Estimates, from a fitted model

# ML-estimated formation enthalpy [eV/atom]; ML-estimated Young's modulus [GPa]; ML-estimated Debye temperature [K]; ML-estimated highest zone-center phonon frequency [cm⁻¹]; ML-estimated shear modulus [GPa]
P6/mmm NaSi<sub>8</sub> | -0.03 123 523 501 50
Zn<sub>1.4</sub>Al<sub>1.6</sub>O<sub>4</sub> | -2.8 229 640 770 80
Cd<sub>7</sub>Zn<sub>9</sub>Te<sub>18</sub>Ge | -0.49 48.3 190 203 18
Cs<sub>0.94</sub>K<sub>0.06</sub>Cl | -2.3 22.8 167 122 9
InNi<sub>2</sub>HS<sub>5</sub> | -0.46 65 269 1035 25
WI5 | -0.15 19.0 103 222 7.4
Na3FePbF8 | -2.7 56 319 528 22
LaIn<sub>2</sub> | -0.58 84 218 163 33
F-43m ZnHN | -0.25 86 410 2263 34
Mo<sub>3.3</sub>Sc<sub>0.7</sub> | -0.04 213 382 309 78
Ge<sub>13</sub>TePb<sub>3</sub>O<sub>31</sub> | -1.8 94 350 938 36
Ti<sub>2</sub>PbO<sub>5</sub> | -2.8 125 382 885 50
MoC | -0.19 546 756 591 240
ONaH3 | -0.8 28.2 394 2706 12
Zn<sub>3</sub>Ge<sub>9</sub>MoN<sub>16</sub> | -0.23 210 537 940 80
Ag<sub>6</sub>PdSe<sub>5</sub> | -0.16 34.8 149 221 13
PtAu2 | 0.02 120 202 154 44
NiTa<sub>2</sub>Se<sub>6</sub> | -0.72 58 194 284 23
LuPd<sub>2</sub> | -0.9 143 244 232 50
Mg<sub>2</sub>Nb<sub>6</sub>O<sub>17</sub> | -3.0 193 527 887 72
Ga<sub>5</sub>Se<sub>6</sub> | -0.8 53 225 297 20
CoRbP<sub>2</sub>O<sub>7</sub> | -2.3 90 421 1209 37
Sc<sub>2</sub>Se<sub>3</sub> | -1.9 82 297 284 34
Ga2MnCu | -0.17 130 340 235 50